Machine-learning estimates, not calculations

We ran ML-r2SCAN+rVV10 on platinum(100) on top of yttrium tetraboride (100) and found that its separation work is 4.04 J m⁻².
We ran ML-r2SCAN+rVV10 on Fe(110) on Mo-ended Mo2B(001) (CuAl2 structure) (remark: this method has passed no lab check, and failed one on pairs that react) and found that its ideal work of separation (W_sep) is 5.01 J m⁻².
We ran ML-r2SCAN+rVV10 on Pmmn Cu3Al(100) on Pm-3m VTc(110) and found that its separation work is 4.01 J m⁻².
We ran ML-r2SCAN+rVV10 on the vanadium(110)/ruthenium dioxide (101) interface (remark: this method has passed no lab check, and failed one on pairs that react) and found that its ideal work of separation (W_sep) is 5.8 J m⁻².
When VTc(110) on top of scandium niobate (110) is calculated with ML-r2SCAN+rVV10 (remark: this method failed a lab check: work of separation), the separation work is 1.94 J m⁻².
We ran ML-r2SCAN+rVV10 on the strontium(001)/W-terminated tungsten carbide (0001) interface (remark: this method has passed no lab check, and failed one on pairs that react) and found that its ideal work of separation (W_sep) is 1.83 J m⁻².
We ran ML-r2SCAN+rVV10 on Pnnm CuSe2(001) on I4/mmm TaNi2(001) and found that its separation work is 3.18 J m⁻².
When SrPd5(10-10) on top of bismuth oxyselenide (112) is calculated with ML-r2SCAN+rVV10 (remark: this method failed a lab check: work of separation), the separation work is 1.68 J m⁻².
We ran ML-r2SCAN+rVV10 on GeAsSe(001) on top of RuGe(100) and found that its separation work is 1.07 J m⁻².
When silver metasilicate (001) on top of magnesium ditelluride (100) is calculated with ML-r2SCAN+rVV10, the separation work is 1.08 J m⁻².
When yttrium monoselenide (100) on top of V2B3(111) is calculated with ML-r2SCAN+rVV10, the separation work is 2.12 J m⁻².
We ran ML-r2SCAN+rVV10 on silver aluminum sulfide (110) on top of zirconium diselenide (0001) and found that its separation work is 0.22 J m⁻².
We ran ML-r2SCAN+rVV10 on P-3m1 SrMg2N2(10-11) on F-43m BeSe(100) and found that its separation work is 1.88 J m⁻².
We ran ML-r2SCAN+rVV10 on copper(100) on top of Ta3AlC2(0001) and found that its separation work is 4.2 J m⁻².
We ran ML-r2SCAN+rVV10 on Nb4AlC3(0001) on top of yttrium sesquicarbide (100) and found that its separation work is 2.87 J m⁻².
We ran ML-r2SCAN+rVV10 on TbZn(100) on top of neodymium orthoborate (101) (remark: this method failed a lab check: work of separation) and found that its separation work is 1.81 J m⁻².